Surrogate-model predictions

Task: estimate the ML-estimated r²SCAN+rVV10 result for I4/mmm Pa(110) on a F-43m Li2AgSb(100) substrate (remark: this method failed a lab check: work of separation).
Answer: work of separation 2.23 J/m^2